Surrogate-model predictions

Compound & Method & Remark & Work of separation [J/m^2] \\
\hline
bcc Li(100)/cubic Si(111) & surrogate r2SCAN+rVV10 & this method failed a lab check: work of separation & 2.46 \\
cubic YZn(111)/rhombohedral Ga$_{2}$O$_{3}$(0001) & surrogate r2SCAN+rVV10 & this method failed a lab check: work of separation & 3.7 \\
cubic TbHg(100)/face-centered cubic Ag(100) & surrogate r2SCAN+rVV10 & - & 2.31 \\
P63/mmc Tl(0001) on I4/mmm Ca4As2O(001) & surrogate r2SCAN+rVV10 & this method failed a lab check: work of separation & 0.7 \\
rock-salt LiF(100)/rhombohedral Sb$_{2}$TeSe$_{2}$(0001) & surrogate r2SCAN+rVV10 & - & 0.24 \\
tetragonal Nb$_{3}$Si(110)/B2 VTc(110) & surrogate r2SCAN+rVV10 & - & 5.16 \\
hexagonal Zr$_{5}$Al$_{3}$C(10$\bar{1}$0)/chalcopyrite MgGeAs$_{2}$(110) & surrogate r2SCAN+rVV10 & this method failed a lab check: work of separation & 2.21 \\
hexagonal Hf$_{5}$Ge$_{3}$(0001)/hexagonal Ti$_{2}$GaC(0001) & surrogate r2SCAN+rVV10 & - & 3.96 \\
orthorhombic FeAl$_{6}$(111)/cubic Mo$_{3}$Si(100) & surrogate r2SCAN+rVV10 & - & 4.31 \\
CrB-type NiB(010)/cubic ZnS(110) & surrogate r2SCAN+rVV10 & this method failed a lab check: work of separation & 0.94 \\
Pm-3m TmAu(110) on Fm-3m AgBr(111) & surrogate r2SCAN+rVV10 & this method failed a lab check: work of separation & 1.76 \\
P63/mmc Re(0001) on I4/mcm Cr5B3(112) & surrogate r2SCAN+rVV10 & - & 5.61 \\
cubic Cs$_{2}$SnCl$_{6}$(111)/rhombohedral KBrO$_{3}$(11$\bar{2}$0) & surrogate r2SCAN+rVV10 & - & 0.26 \\
Pm-3m CoGa(110) on Pm-3m YAg(111) & surrogate r2SCAN+rVV10 & - & 2.52 \\
orthorhombic Ca$_{2}$SiO$_{4}$(010)/monoclinic HfS$_{3}$(001) & surrogate r2SCAN+rVV10 & - & 0.35 \\
bcc Na(100)/cubic Mg$_{3}$NF$_{3}$(100) & surrogate r2SCAN+rVV10 & this method failed a lab check: work of separation & 0.57 \\